ML-DFT-r2SCAN gives a single calcium impurity atom in bcc W a solution energy referenced to the solute's elemental chemical potential of 3.91 eV.
ML-DFT-PBEsol gives the (11-22) surface of Ti3S4 [P63/m] a work function φ of 4.40 eV.
ML-DFT-r2SCAN predicts that PdPS [P213] has an intrinsic resistivity at 300 K of 59 uOhm cm.
an ML model of a dielectric-dependent hybrid with spin–orbit coupling predicts that the interface of KNbO3 with CaZrO3 on LaAl0.75In0.25O3(001) (remark: this method failed a lab check) has a valence band lineup (KNbO3 measured from CaZrO3) of 0.30 eV.